Values estimated by a neural network for possibly hypothetical materials (not first-principles results)

Calculations on La2Bi3SbSe2O7(110) (space group C2/c) with ML-r2SCAN yield a valence band maximum below the vacuum level of 4.54 eV.